Learned estimates of DFT results for materials that may not exist (not calculations)

NbInF$_8$(100) slab (space group P1) | ML-r2SCAN+rVV10 | IP 10.27 eV